Estimates, from a fitted model

Columns: ML-estimated volume per atom [Å^3]; ML-estimated bulk modulus [GPa]; ML-estimated enthalpy of formation [eV atom⁻¹]; ML-estimated thermal conductivity [W m⁻¹ K⁻¹]; ML-estimated shear modulus [GPa]
AsSeOF9 (Pnma) | 14.9 10.4 -1.81 1.1 6.5
Sr2MgH5SBrN6 | 13.5 34.2 -0.70 1.3 18.8
BaCaNiTeO6 | 12.9 115 -2.24 2.2 57
KNaGe2N2O2 | 14.2 78 -1.24 4.9 44.3
CsI4S3N2H4Br | 26 10.7 -0.29 0.68 5.1
Rb4Cs5Cl9 | 36 17.0 -2.27 0.9 8.3
Cs2Ta3Te2O14 | 15.7 97 -2.34 2.1 56
AgAs4 | 23 48.0 0.03 1.4 24.8